* monoclinic NaHfSi2O7 [C2, #5]: ML-r²SCAN electron density-of-states effective mass 7.4 mₑ
* orthorhombic N2H10BAl [P2_12_12_1, #19]: ML-r2SCAN+rVV10 electron density-of-states effective mass 1.71 mₑ
* cubic RbKLiFeF6 [F-43m, #216]: ML-r²SCAN electron density-of-states effective mass 29 mₑ
* triclinic K2Ba8GeP4I2Br6 [P-1, #2]: ML-r2SCAN+rVV10 electron density-of-states effective mass 1.68 mₑ